crystal, method, areal energy density of the interface [J/m2]
Sm on β-Ga2O3(100), ML-r²SCAN, -6.56
YZn3 on 4H-SiC(000-1), ML-r²SCAN, 1.54
Ti5Ge3/aluminum antimonide (001) Schottky contact, ML-r²SCAN, 0.95
La3In/germanium(001) Schottky contact, ML-r²SCAN, -1.94
PdSn3/aluminum antimonide (110) Schottky contact, ML-r²SCAN, 0.47
Ti3Ga/aluminum nitride (000-1) Schottky contact, ML-r²SCAN, 1.03
LaZn4 on AlGaN2(0001), ML-r²SCAN, 0.99
nickel germanide/aluminum nitride (0001) Schottky contact, ML-r²SCAN, 2.17
NbIr/zinc oxide (10-10) Schottky contact, ML-r²SCAN, 0.60
scandium phosphide/zinc sulfide (001) Schottky contact, ML-r²SCAN, -0.13
PdZn on Cd2SeTe(001), ML-r²SCAN, 0.86
TaPd3/AlGaAs2(110) Schottky contact, ML-r²SCAN, 0.62
erbium antimonide/InGaP2(110) Schottky contact, ML-r²SCAN, 0.14
IrGa/In2AsP(110) Schottky contact, ML-r²SCAN, 0.67
WIr3/indium arsenide (110) Schottky contact, ML-r²SCAN, 1.42
VCoSi on AlGaSb2(001), ML-r²SCAN, 1.65
ZrBi/diamond(110) Schottky contact, ML-r²SCAN, 3.38
Nb3Pt on F-terminated diamond(001), ML-r²SCAN, -1.43
ScIn3/6H-SiC(0001) Schottky contact, ML-r²SCAN, 1.30
V3Si on c-BN(001), ML-r²SCAN, 3.42
Ta5B6 on CdTe(110), ML-r²SCAN, 1.84
rhenium monosilicide/N-terminated diamond(110) Schottky contact, ML-r²SCAN, 5.07
ErGa3/aluminum antimonide (001) Schottky contact, ML-r²SCAN, 0.33
IrSn/zinc telluride (001) Schottky contact, ML-r²SCAN, 0.89